formula; symmetry; functional; result
Bi4V2O11; P21; ML-r²SCAN, quasi-harmonic to first order; average linear CTE at 300 K (r2SCAN) 11 ppm/°C
CaZn₄Cu₁₃Ge₃; I4/mmm; ML-r2SCAN meta-GGA; direction-averaged coefficient of linear thermal expansion (CLTE) at 300 K 18 ppm/°C
Na3SmSb2; Ia-3; ML-r²SCAN+rVV10, quasi-harmonic to first order; average linear CTE at 300 K (r2SCAN) 19 ppm/°C
lutetium scandate; Pnma; ML-r2SCAN meta-GGA; direction-averaged coefficient of linear thermal expansion (CLTE) at 300 K 8 ppm/°C
Y(OH)₂Br; P2₁/m; ML-r²SCAN+rVV10, quasi-harmonic to first order; average linear CTE at 300 K (r2SCAN) 16 ppm/°C
Lu₂Cr₇P₉; R3̄; ML-r²SCAN, quasi-harmonic to first order; average linear CTE at 300 K (r2SCAN) 9 ppm/°C
CdThAs₂; I4̄2d; ML-r2SCAN meta-GGA; direction-averaged coefficient of linear thermal expansion (CLTE) at 300 K 9 ppm/°C
HgZn4TeSe4; I-4m2; ML-r2SCAN meta-GGA; direction-averaged coefficient of linear thermal expansion (CLTE) at 300 K 7 ppm/°C
LaBiO₂Cl₂; P4mm; ML-r²SCAN, quasi-harmonic to first order; average linear CTE at 300 K (r2SCAN) 16 ppm/°C
elpasolite K₂NaYF₆; -; ML-r²SCAN, quasi-harmonic to first order; average linear CTE at 300 K (r2SCAN) 29 ppm/°C
C₂H₆KO₆P; P2₁/c; ML-r²SCAN, quasi-harmonic to first order; average linear CTE at 300 K (r2SCAN) 22 ppm/°C
Ta8Nb2Au; C2/m; ML-r2SCAN meta-GGA; direction-averaged coefficient of linear thermal expansion (CLTE) at 300 K 6 ppm/°C
NaBi₃; P6/mmm; ML-r²SCAN+rVV10, quasi-harmonic to first order; average linear CTE at 300 K (r2SCAN) 25 ppm/°C
SnV₂At₆; P3̄1m; ML-r²SCAN+rVV10, quasi-harmonic to first order; average linear CTE at 300 K (r2SCAN) 19 ppm/°C
Y₈Ge₅Sb; I4̄; ML-r²SCAN, quasi-harmonic to first order; average linear CTE at 300 K (r2SCAN) 12 ppm/°C
Fr₇ScN₈; Fm3̄m; ML-r2SCAN meta-GGA; direction-averaged coefficient of linear thermal expansion (CLTE) at 300 K 25 ppm/°C